Sc3RhO6 in R-3, #148, Ca_{Sc} defect by an ML model of the study of a defect (r2SCAN, against HSE06's band edges, with one trapped carrier's self-interaction removed) (remark: further charges may be stable) → defect's formation energy in mid-gap, under the growth that favours it 0.0 eV